Surrogate-model predictions

We ran estimated HSE06 on K migration by the vacancy mechanism in SiC in P63mc (4H, on C's site, paired with a vacancy of C, charge -1) and found that its energy barrier for diffusion (excluding formation) is 4.98 eV.